Estimates, from a fitted model

Columns: ML-estimated fundamental band gap [electron volts]; ML-estimated Debye temperature Θ_D [K]; ML-estimated volume per atom [Å³]; ML-estimated melting point [kelvins]
CeV2CrSe8: 0.28 220 22.0 1200
H2Zr6O13: 5.08 540 11.18 2100
RbTb0.03Sb0.97Se3: 1.59 140 32.1 760
GaAs0.9Bi0.1: 0.82 310 23.4 1200
Sb0.6As1.4Te3: 0.54 170 29.5 720
TeOsS: 1.07 360 18.24 1800
SnAgKSe3: 1.61 160 28.8 850
Al0.29Ti0.71O2: 3.11 750 10.50 2000
AgHgSCl: 2.40 120 24.4 710
Na3Ga3Ag2SeS6: 2.58 230 22.5 1000
CsNa5Si2O7: 5.41 420 13.92 1300
CuO0.75S0.25: 1.81 270 12.55 1100
K0.5Na0.5PAg2S4: 2.88 230 22.1 970
ErHS0.3Se0.7: 2.23 320 16.22 1700
Tl1.8Ag0.2Te: 0.45 110 31.5 790
Ce0.8Pr0.2SbSe2O: 0.63 210 23.4 1300